Approximate values from a learned model for real and hypothetical materials (not first-principles results).

Q: What does ML-r2SCAN give for ScMgGa in P6_3/mmc?
A: The plasma frequency is 3.16 eV.

Task: estimate the ML-r2SCAN result for Cu3RuF8 in C2.
Answer: plasma frequency 0.49 eV

Task: estimate the ML-r2SCAN result for La3In in P4/mmm.
Answer: plasma frequency 3.81 eV

Task: estimate the ML-r2SCAN+rVV10 result for Cu2Te3 in R-3.
Answer: plasma frequency 3.30 eV

Q: What does ML-r2SCAN give for Mg4Pt15Al in P4/mmm?
A: The plasma frequency is 5.11 eV.

Q: What does ML-r2SCAN give for MgMnRh2B in P4/mmm?
A: The plasma frequency is 2.82 eV.

Q: What does ML-r2SCAN give for Nb12SiGePC in P-3m1?
A: The plasma frequency is 2.94 eV.

Task: estimate the ML-r2SCAN result for IrMnAu2 in P4/mmm.
Answer: plasma frequency 4.55 eV

Task: estimate the ML-r2SCAN result for HfCo2SiC in Cmcm.
Answer: plasma frequency 2.77 eV

Task: estimate the ML-r2SCAN result for Hf2Ta3Ru in P6_3/mmc.
Answer: plasma frequency 3.11 eV

Q: What does ML-r2SCAN give for BaGa6In4 in Cmmm?
A: The plasma frequency is 5.55 eV.

Q: What does ML-r2SCAN give for Ni2CuGaAl2 in P-3m1?
A: The plasma frequency is 6.46 eV.

Q: What does ML-r2SCAN give for La3Zn4Ni4 in R-3m?
A: The plasma frequency is 3.37 eV.

Q: What does ML-r2SCAN give for TaNbIn in I4mm?
A: The plasma frequency is 4.14 eV.

Task: estimate the ML-r2SCAN result for NbIn5Al in P2/m.
Answer: plasma frequency 4.14 eV

Task: estimate the ML-r2SCAN result for SrSc3Fe8 in R3m.
Answer: plasma frequency 2.97 eV

Task: estimate the ML-r2SCAN result for Mo9GaGeSi in Pmm2.
Answer: plasma frequency 4.82 eV

Q: What does ML-r2SCAN give for YAlSe in Cmmm?
A: The plasma frequency is 3.78 eV.

Q: What does ML-r2SCAN give for Cr2SiAg2GeIr4 in P-4m2?
A: The plasma frequency is 3.04 eV.

Q: What does ML-r2SCAN give for Zr3Po2 in R-3c?
A: The plasma frequency is 1.94 eV.

Q: What does ML-r2SCAN give for SrNiCuSi in P-3m1?
A: The plasma frequency is 5.05 eV.

Task: estimate the ML-r2SCAN result for SrCo2P2 in I4/mmm.
Answer: plasma frequency 4.34 eV

Q: What does ML-r2SCAN give for Fe4Nb2GeSi in R-3m?
A: The plasma frequency is 2.56 eV.

Task: estimate the ML-r2SCAN result for KHg3F9 in P6/mmm.
Answer: plasma frequency 2.85 eV

Q: What does ML-r2SCAN give for TiAl15CrPt6 in P2?
A: The plasma frequency is 2.97 eV.

Task: estimate the ML-r2SCAN result for Ni2In2Sn in P3m1.
Answer: plasma frequency 5.30 eV

Task: estimate the ML-r2SCAN result for Mn7CoCu4W4 in Pm.
Answer: plasma frequency 2.27 eV

Task: estimate the ML-r2SCAN result for Ca9In14Ag4Ge6Pd3Rh3 in I-4m2.
Answer: plasma frequency 3.35 eV

Task: estimate the ML-r2SCAN result for Sr2MgIr2Sb3 in Cm.
Answer: plasma frequency 3.22 eV

Task: estimate the ML-r2SCAN result for LaAl2C2 in P-3m1.
Answer: plasma frequency 4.33 eV

Task: estimate the ML-r2SCAN result for Ba3Pt2Sb3 in Cmcm.
Answer: plasma frequency 2.14 eV

Q: What does ML-r2SCAN+rVV10 give for SrRhIr3 in Pmn2_1?
A: The plasma frequency is 3.25 eV.